Learned estimates of DFT results for possibly hypothetical materials

amorphous silicon lanthanum oxynitride (La/(Si+La) = 0.24, N/(N+O) = 0.37); ML-HSE06 (remark: a learned potential made the glass); predicted electronic band gap taking tail states into account: 4.38 eV